# Learned estimates of DFT results for real and hypothetical materials

## (21-31)-oriented Tl₂Nb₆AlCl₁₈ surface in R-3, rhombohedral, from the bulk band edges
ML-HSE results
valence band maximum below the vacuum level: 5.42 eV